Neural-network predictions for known or invented materials (not first-principles results):

The (112) face of FeMo2Si2 (space group Immm, #71) was studied in ML-r2SCAN, where its r²SCAN adsorption energy of H2O equals -0.75 eV.

Within ML-r2SCAN, HfO2 covered by largely disordered IrRu, with 2 O/nm² at the interface (remark: a learned potential made the glass; this method failed a lab check) is found to have a gate electrode EWF of 4.93 eV.

Within ML-r²SCAN+rVV10 with HSE06 band edges, TmIn3(110) (Pm-3m) deposited on Ge4As2Te7(0001) (R-3m) (remark: this method failed a lab check; 4f levels left out) is found to have a Schottky barrier Φ_n of -0.06 eV.

Within ML-r²SCAN+rVV10, K10Te4S (space group I4/m) is found to have a ΔH_f of -1.23 eV/atom.

Within ML-r2SCAN, amorphous La50Ta27Hf23 oxide (remark: a learned potential made the glass) is found to have a static relative permittivity of 21.9.

Within ML-r2SCAN, Ti3Sn (space group Pm-3m) is found to have a bulk resistivity at room temperature of 66 uOhm cm.

Within ML-r2SCAN, the (121) face of Al9Ba3Ti2 (space group Immm, #71) is found to have a surface energy σ of 0.86 J/m2.

Within ML-r²SCAN+rVV10, the (100) face of Bi2S3 (space group P2_1/m, #11) (from the bulk band edges) is found to have an E_vac − E_VBM of 5.82 eV.

The (310) face of Ag2S3Sr2 (space group C2/m, #12) (from the bulk band edges) was studied in ML-HSE06, where its E_vac − E_VBM equals 4.81 eV.

Ag2CdGeS3Te (space group Pna2_1, #33) was studied in ML-r2SCAN, where its electron effective mass m* equals 0.155 m_e.

Mg on Ga's site in Ga3AlN4 (space group Pm) was studied in ML-r²SCAN with HSE06 band edges (remark: further charges may be stable), where its transition level ε(0/-) measured from the VBM equals 0.49 eV.

Within ML-r2SCAN, P2SnZn (space group P1, #1) is found to have a high-frequency relative permittivity of 10.8.

CrGdS4Zr (space group C2, #5) was studied in ML-r²SCAN+U (remark: without LO-TO splitting), where its highest optical phonon frequency at Γ equals 362 cm-1.

Within ML-r2SCAN, VIr3 on an In2AsP(001) substrate is found to have a specific interface energy γ_i of 1.04 J/m2.

C2HfN5Sc (space group Cmcm, #63) was studied in ML-r²SCAN+rVV10, where its estimated energy band gap equals 2.01 eV.

Within ML-r²SCAN+rVV10, a Ti5Si3(0001) (P6_3/mcm)/ScTaO4(010) (P2/c) stack (remark: this method failed a lab check) is found to have a work of separation W_sep of 1.98 J/m2.